Task: estimate the ML-r2SCAN result for the a-ZrO2/crystalline Mo3HfC4 interface (remark: a learned potential made the glass).
Answer: unrelaxed work of adhesion 1.83 J/m²

Q: What does ML-r2SCAN give for Pb3Ni on amorphous ZrO2 (remark: a learned potential made the glass)?
A: The unrelaxed work of adhesion is 0.20 J/m².